This document contains no calculations or measurements, only machine-learned estimates of what each named method would give. Some random noise has been added.

We report the ML-r2SCAN meta-GGA segregation energy for an interstitial vanadium atom at an interface site in the Ca2N/Si (111) stack (remark: an idealized interface) as -1.6 eV.
The value we adopt for the ML-r2SCAN meta-GGA segregation energy (minimum dopant energy over interface sites minus its energy within the semiconductor) of one palladium atom in an interstitial position at the interface between Ni3B (relaxed from COD 8102955) and Si (110) (remark: an idealized interface) is about -1.76 eV.
Q: What is the ML-r2SCAN meta-GGA segregation energy (final minus initial energy as the dopant leaves the semiconductor interior for the best interface site) for the IrGe/SiGe (110) heterointerface hosting the indium-on-Si substitution (remark: an idealized interface)? A: -1.0 eV.
Q: What is the ML-r2SCAN meta-GGA segregation energy (dopant energy at the best interface site minus that inside the semiconductor) for the Zr/Ge (111) heterointerface hosting substitutional antimony (remark: an idealized interface)? A: -1.2 eV.
Question: For the a-SrO/SiGe (100) heterointerface hosting the Al_i defect (remark: an idealized interface; a learned potential made the glass), what is the segregation energy (energy change on moving the dopant from inside the semiconductor to its most stable interface site) in ML-r2SCAN meta-GGA? Answer: -3.7 eV.
The dopant segregation energy that ML-r2SCAN meta-GGA assigns to the In_Si substitutional defect where a-La2O3 meets Si (100) (remark: an idealized interface; a learned potential made the glass) is -0.4 eV.
In ML-r2SCAN meta-GGA, the interfacial dopant segregation energy associated with one chromium atom in an interstitial position at the Ge (100) face beneath a layer of a-Al2Si2O7 (remark: an idealized interface; a learned potential made the glass) is -1.7 eV.
The table lists the ML-r2SCAN meta-GGA segregation energy (minimum dopant energy over interface sites minus its energy within the semiconductor) for tungsten at an interstitial site at the junction of Ru2Si (Co2Si type) and SiGe (110) (remark: an idealized interface) as -2.4 eV.
We consider substitutional phosphorus at an interface site in the Sr/Si (111) stack (remark: an idealized interface), for which the ML-r2SCAN meta-GGA solute segregation energy (energy with the dopant at its preferred interface site less that with it in the semiconductor) is -1.8 eV.
For bismuth occupying one Si site at an interface site in the TaAl3/Si (100) stack (remark: an idealized interface), the interface segregation energy at the ML-r2SCAN meta-GGA level of theory is -0.5 eV.
If ML-r2SCAN meta-GGA is used for an interface between Ta2B and Si (111) containing one antimony atom in place of a host Si atom (remark: an idealized interface), the resulting solute segregation energy (energy with the dopant at its preferred interface site less that with it in the semiconductor) is -0.9 eV.
